Values estimated by a neural network for possibly hypothetical materials

Formula  Space group  Theory  Im ε_inter at ħω = 5 eV
CuAg8Ir2Pd2  Amm2  ML-DFT (r2SCAN)  4.69